# Output of a DFT surrogate for real and hypothetical materials

Ac9Zr2V3Ag2O27 [P-1]; ML-r2SCAN; hole mass: 6 m_e